Calculated results with some random noise added

Q: What does approximate r2SCAN give for Ru_int, q = 0 in SiC (space group P63mc) (4H)?
A: The rate-limiting migration barrier (within the (0 0 1) plane) is 1.83 eV.

Task: estimate the approximate HSE06 result for Zr atom at an interstitial site with charge +2 in BeO (space group P63mc) (wurtzite) (remark: If the spin changes on the way, to 2 unpaired electrons, the barrier in r2SCAN could be as low as 1.98 eV).
Answer: migration enthalpy (within the (0 0 1) plane) 2.22 eV